Values estimated by a neural network (not simulated directly).

Compound & Space group & Functional & Remark & Result \\
\hline
non-crystalline La–C–O–H (19 at.% La, 17 at.% C, 11 at.% O and 53 at.% H, density 2.309 g/cm³) & - & ML-r²SCAN & a learned potential made the glass & εs 15.7 \\
Na4 Te24 Ti9 Zr3 & R3m, rhombohedral & ML-rev-vdW-DF2 & - & estimated E_gap 0.00 eV \\
H6 Mo5 & P6_3/mcm, hexagonal & an ML model of the bands' velocities (r²SCAN, with PBEsol's spin-orbit correction) & - & r2SCAN plasma frequency 4.20 eV \\
Co3Ni3Sn7Pd2 & Pmc21 & ML-r²SCAN & - & bulk modulus 121 GPa \\
C4H12CuN8 & P-1, triclinic & ML-r²SCAN+rVV10 & - & conduction-band effective mass 25.6 m0 \\
Ga1 Ge1 Sb1 Se1 & P3m1, trigonal & ML-r²SCAN+rVV10 & - & estimated E_gap 0.37 eV \\
Hf1 N4 Ti2 Zr1 & I4/mcm, tetragonal & ML-r²SCAN & - & estimated E_gap 0.00 eV \\
Si2 Th2 Y1(2 2 1) surface & P4/mbm, tetragonal & ML-RPBE & - & RPBE adsorption energy of N -2.65 eV \\